formula; space group; theory; remark; highest phonon wavenumber at q = 0 (without LO–TO splitting) [cm-1]
RhLiGeS4; Imma, No. 74; ML-r2SCAN; without LO-TO splitting; 412
AuFe8Al2Nb4Y; R3m, No. 160; ML-r2SCAN; without LO-TO splitting; 353
TaFeSr2O6; Fm-3m, No. 225; ML-r2SCAN+U; without LO-TO splitting; 867
Ca3Mg2CdS6; P2/m; ML-r2SCAN+rVV10; without LO-TO splitting; 337
InAl2N3; P42/mnm; ML-r2SCANh; without LO-TO splitting; 789
Bi2MgS4; P-4m2, No. 115; ML-r2SCAN+rVV10; without LO-TO splitting; 333
Mg3ScNi6Ag3Pd3; Pmma; ML-r2SCAN; without LO-TO splitting; 299
Mo2Sr5N7; P-1, No. 2; ML-r2SCAN; without LO-TO splitting; 894
sodium cyanate (NaOCN); R3m, No. 160; ML-r2SCAN; without LO-TO splitting; 2240
CdBaOSe; Cmcm, No. 63; ML-r2SCAN; without LO-TO splitting; 522
RbNa3Cr5BiSe11; C2/m; ML-r2SCAN; without LO-TO splitting; 271
RuSb; F-43m, No. 216; ML-HSEsol; without LO-TO splitting; 227
MoBeMg2N4; I-42m, No. 121; ML-r2SCAN; without LO-TO splitting; 878
BaCa2ZnO4; Cmcm; ML-PBE0; without LO-TO splitting; 609
Ba9Ca3La4Fe8O30; P1; ML-r2SCAN+U; without LO-TO splitting; 714
Fe3Ti10Li2O21; C2/m, No. 12; ML-PBEsol+U; without LO-TO splitting; 724